Estimated by a model fitted to DFT

A complex of oxygen-site iodine and the lithium interstitial (I_{O}–Li_{i}) in monoclinic HfO2 was studied in ML-estimated hybrid DFT (HSE06) (remark: shallow levels aren't counted), where its ε(2+/0) − Ev equals 4.77 eV.